Task: estimate the ML-r2SCAN+rVV10 with HSE06 band edges result for the CaCd2Sb2(0001) (P-3m1)/SiC(110) (F-43m) interface.
Answer: barrier height for holes going from CaCd2Sb2 to SiC 1.44 eV

Task: estimate the ML-r2SCAN+rVV10 with HSE06 band edges result for Fm-3m SrF2(110) on Cc Ga2Se3(010).
Answer: barrier height for holes going from SrF2 to Ga2Se3 -4.61 eV